# A fitted model's guesses for possibly hypothetical materials (not first-principles results)

Calculations on BaHo2NiO5 (space group Pnma) with ML-HSE06 hybrid DFT (remark: 4f levels left out) yield an estimated energy band gap of 4.16 eV.